trigonal NiZnFeF₆ (P321), nickel vacancy migration, ion charge: 1, path: the easiest
functional: ML-r²SCAN+U on a learned potential's paths
migration barrier Em: 1.32 eV

orthorhombic CdMgS₂ (Pmc2₁), Sᵢ diffusion, path: the easiest
functional: ML-r²SCAN on a learned potential's paths
migration barrier Em: 0.63 eV

hexagonal CsErTe₂ (P6₃/mmc), tellurium vacancy migration, ion charge: -2, path: the easiest
functional: ML-r²SCAN+rVV10 on a learned potential's paths
migration barrier Em: 1.41 eV

monoclinic La₃Si₂O₈F (C2/c), lanthanum vacancy migration, ion charge: 3, path: the easiest
functional: ML-r²SCAN on a learned potential's paths
migration barrier Em: 2.66 eV

Y2Ge3 (Fmmm), Y migration by the vacancy mechanism, path: the easiest
functional: ML-r²SCAN on a learned potential's paths
migration barrier Em: 1.81 eV

HgHfN2 (I-42d), Hg migration by the interstitial mechanism, charge: 2, path: the easiest
functional: ML-HSE06 on a learned potential's paths
migration barrier Em: 0.48 eV

Ca12InSb2Pd3Au6 (P-3m1), Au migration by the vacancy mechanism, path: the easiest
functional: ML-r²SCAN on a learned potential's paths
migration barrier Em: 1.36 eV

monoclinic Sr₂FeAuO₆ (C2/m), Auᵢ diffusion, ion charge: 1, path: the easiest
functional: ML-r²SCAN on a learned potential's paths
migration barrier Em: 0.85 eV

orthorhombic Sr₃SiO (Imma), Srᵢ diffusion, ion charge: 2, path: the easiest
functional: ML-r²SCAN on a learned potential's paths
migration barrier Em: 0.12 eV

monoclinic IrZn₂Sb (Cm), Sbᵢ diffusion, path: the easiest
functional: ML-r²SCAN on a learned potential's paths
migration barrier Em: 0.56 eV

hexagonal Zn₄InYO₇ (P6₃/mmc), zinc vacancy migration, ion charge: 2, path: the easiest
functional: ML-r²SCAN on a learned potential's paths
migration barrier Em: 1.22 eV

rhombohedral CdZnS₂ (R3m), Sᵢ diffusion, path: the easiest
functional: ML-HSE06 on a learned potential's paths
migration barrier Em: 0.50 eV

FeP4O11 (P-1), P migration by the vacancy mechanism, charge: 2, path: the easiest
functional: ML-HSE06 on a learned potential's paths
migration barrier Em: 1.86 eV

triclinic Rb₂Mo₂O₇ (P1̄), rubidium vacancy migration, ion charge: 1, path: the easiest
functional: ML-r²SCAN on a learned potential's paths
migration barrier Em: 0.71 eV

MgTi2Se5 (Cmcm), Mg migration by the vacancy mechanism, charge: 2, path: the easiest
functional: ML-r²SCAN on a learned potential's paths
migration barrier Em: 0.81 eV

Ir2MoSc (I4mm), Ir migration by the interstitial mechanism, path: the easiest
functional: ML-r²SCAN on a learned potential's paths
migration barrier Em: 0.60 eV

tetragonal W₂CoGe₂O₇ (P4̄2₁m), Wᵢ diffusion, ion charge: 2, path: the easiest
functional: ML-r²SCAN+U on a learned potential's paths
migration barrier Em: 1.39 eV

orthorhombic CaZrO₃ (Pnma), calcium vacancy migration, ion charge: 2, path: the easiest
functional: ML-HSE06 on a learned potential's paths
migration barrier Em: 2.78 eV

orthorhombic SrNb₂O₆ (Pbam), Srᵢ diffusion, ion charge: 2, path: the easiest
functional: ML-HSE06 on a learned potential's paths
migration barrier Em: 2.94 eV

monoclinic AlBO₃ (Cc), aluminum vacancy migration, ion charge: 3, path: the easiest
functional: ML-HSE06 on a learned potential's paths
migration barrier Em: 1.73 eV

RuNbO4 (I41md), O migration by the vacancy mechanism, charge: -2, path: the easiest
functional: ML-r²SCAN+U on a learned potential's paths
migration barrier Em: 1.48 eV

monoclinic FeAl₂Ge (P2₁/c), aluminum vacancy migration, ion charge: 3, path: the easiest
functional: ML-r²SCAN on a learned potential's paths
migration barrier Em: 0.74 eV

orthorhombic Li₃Be₃As₂P (Cmme), Asᵢ diffusion, ion charge: 2, path: the easiest
functional: ML-r²SCAN+rVV10 on a learned potential's paths
migration barrier Em: 0.53 eV

pyrochlore Y₂Mn₂O₇, Yᵢ diffusion, ion charge: 3, path: the easiest
functional: ML-r²SCAN+U on a learned potential's paths
migration barrier Em: 3.47 eV

hexagonal Ba₃Mo₂O₉ (P6₃/mmc), oxygen vacancy migration, ion charge: -2, path: the easiest
functional: ML-HSE06 on a learned potential's paths
migration barrier Em: 0.57 eV

tetragonal Sm₅Mg₅V₂Ag₃ (I4/mmm), Agᵢ diffusion, path: the easiest
functional: ML-r²SCAN on a learned potential's paths
migration barrier Em: 0.39 eV

hexagonal Ba₄OBr₆ (P6₃mc), bromine vacancy migration, ion charge: -1, path: the easiest
functional: ML-HSE06 on a learned potential's paths
migration barrier Em: 0.37 eV

rhombohedral KFe₃Al₆Si₆O₂₁(BO₃)₃F (R3m), Fᵢ diffusion, ion charge: -1, path: the easiest
functional: ML-r²SCAN+U on a learned potential's paths
migration barrier Em: 1.77 eV

cubic Sn (Fd3̄m), Snᵢ diffusion, path: the easiest
functional: ML-r²SCAN on a learned potential's paths
migration barrier Em: 0.25 eV

Be2Si6GeP16Os3Pb (P-1), Be migration by the interstitial mechanism, charge: 1, path: the easiest
functional: ML-HSE06 on a learned potential's paths
migration barrier Em: 0.79 eV

triclinic C₂H₇O₂N₃ (P1̄), Nᵢ diffusion, ion charge: 2, path: the easiest
functional: ML-r²SCAN+rVV10 on a learned potential's paths
migration barrier Em: 0.70 eV

tetragonal Ba₄MgZnGe₄O₁₄ (P4̄2₁m), barium vacancy migration, ion charge: 2, path: the easiest
functional: ML-HSE06 on a learned potential's paths
migration barrier Em: 1.12 eV